Machine-learning estimates for known or invented materials

ML-r2SCAN+rVV10 gives amorphous Zr64Hf36 oxynitride with 22% N (remark: a learned potential made the glass) a ΔEf of -3.2 eV/atom. ML-r2SCAN gives SiN0.163 glass (remark: a learned potential made the glass) a ΔEf of 0.0 eV/atom. ML-r2SCAN+rVV10 gives Ta-P-Hf-O glass (cation ratio Ta:P:Hf = 52:29:19) (remark: a learned potential made the glass) a ΔEf of -3.0 eV/atom. ML-r2SCAN+rVV10 gives B46.4O21.4N32.1 glass (remark: a learned potential made the glass) a ΔEf of -1.5 eV/atom. ML-r2SCAN predicts that amorphous P54Ga19Ta14Cr13 (remark: a learned potential made the glass) has a ΔEf of -0.2 eV/atom. ML-r2SCAN+rVV10 predicts that Zn-Ge-Sn-W-O glass (cation ratio Zn:Ge:Sn:W = 64:16:11:9) (remark: a learned potential made the glass) has a ΔEf of -1.7 eV/atom. ML-r2SCAN+rVV10 predicts that tin-hafnium-germanium-antimony glass (34 at.% Sn, 12 at.% Hf, 23 at.% Ge and 31 at.% Sb) (remark: a learned potential made the glass) has a ΔEf of 0.1 eV/atom. ML-r2SCAN+rVV10 gives Al-Na-Si-Ga-O glass (cation ratio Al:Na:Si:Ga = 45:23:19:13) (remark: a learned potential made the glass) a ΔEf of -2.8 eV/atom.